Mn15Si8O32 (P1), Si vacancy by ML-r2SCAN with HSE06 band edges (remark: further charges may be stable) -> donor ionization energy (+/0) 2.14 eV
Zn10Cd5Se3S12 (R3m), Br on S's site by ML-r2SCAN with HSE06 band edges (remark: further charges may be stable) -> donor ionization energy (+/0) 0.03 eV
rhombohedral Sr6PrAl(BO3)6 (R-3), vacancy on the B sublattice by ML-r2SCAN with HSE06 band edges (remark: further charges may be stable; 4f levels left out) -> donor ionization energy (+/0) 4.92 eV
CdGeN2 (I-42d), interstitial H by ML-r2SCAN with HSE06 band edges (remark: further charges may be stable) -> donor ionization energy (+/0) 0.00 eV